Estimated by a model fitted to DFT

We ran ML-HSE06 on La on Hf's site next to Si on O's site in monoclinic HfO2 and found that its energy released by the reaction La_Hf(-1) + Si_O(+1) → La_Hf–Si_O(0) is 1.06 eV.